According to ML-DFT-r2SCAN, Hf2Ni on c-BN(001) has an interfacial energy σ of 2.48 J m⁻².